{"formula": "Pb(111)–S-terminated Ti2SC(0001) interface", "xc": "ML-r2SCAN+rVV10", "remark": "this method failed a lab check", "work of separation [J/m²]": 1.03}
{"formula": "Pt3Sn(111)–SnO(001) interface", "xc": "ML-r2SCAN+rVV10", "remark": "this method failed a lab check", "work of separation [J/m²]": 1.52}
{"formula": "Sr(111)–LaScO3(010) interface", "xc": "ML-r2SCAN+rVV10", "remark": "this method failed a lab check", "work of separation [J/m²]": 1.86}
{"formula": "NiAl(110)–ZnWO4(010) interface", "xc": "ML-r2SCAN+rVV10", "remark": "this method failed a lab check", "work of separation [J/m²]": 0.84}
{"formula": "Pb(001)–WO3(−101) interface", "xc": "ML-r2SCAN+rVV10", "remark": "this method failed a lab check", "work of separation [J/m²]": 0.53}
{"formula": "TiAl(101)–SnO2(100) interface", "xc": "ML-r2SCAN+rVV10", "remark": "this method failed a lab check", "work of separation [J/m²]": 4.05}
{"formula": "Pb(111) on N-ended MoN(11−20) (δ-MoN structure)", "xc": "ML-r2SCAN+rVV10", "remark": "this method failed a lab check", "work of separation [J/m²]": 0.64}
{"formula": "Cu(111)–CaF2(111) interface", "xc": "ML-r2SCAN+rVV10", "remark": "this method failed a lab check", "work of separation [J/m²]": 0.43}
{"formula": "TiAl(101)–BeO(10−10) interface", "xc": "ML-r2SCAN+rVV10", "remark": "this method failed a lab check", "work of separation [J/m²]": 0.81}
{"formula": "Fe(110) on C(110) (diamond structure)", "xc": "ML-r2SCAN+rVV10", "remark": "this method failed a lab check", "work of separation [J/m²]": 5.15}
{"formula": "Ni(111)–Co-terminated CoSi(111) interface", "xc": "ML-r2SCAN+rVV10", "remark": "this method failed a lab check", "work of separation [J/m²]": 3.94}
{"formula": "Au(001)–V-terminated V2AlC(0001) interface", "xc": "ML-r2SCAN+rVV10", "remark": "this method failed a lab check", "work of separation [J/m²]": 4.33}
{"formula": "Pb(111)–Ta-terminated tungsten carbide-type TaN(0001) interface", "xc": "ML-r2SCAN+rVV10", "remark": "this method failed a lab check", "work of separation [J/m²]": 2.88}
{"formula": "Au(111)–Bi2O3(−101) interface", "xc": "ML-r2SCAN+rVV10", "remark": "this method failed a lab check", "work of separation [J/m²]": 0.64}
{"formula": "Pb(111) on LiTaO3(11−20) (lithium niobate structure)", "xc": "ML-r2SCAN+rVV10", "remark": "this method failed a lab check", "work of separation [J/m²]": 0.40}
{"formula": "Ru(0001)–Mo2N(100) interface", "xc": "ML-r2SCAN+rVV10", "remark": "this method failed a lab check", "work of separation [J/m²]": 4.32}